{"compound": "As1 Ge2 Sb6", "space_group": "C2/c, no. 15", "method": "ML-r2SCAN+rVV10", "ω_p,min [eV]": 2.32}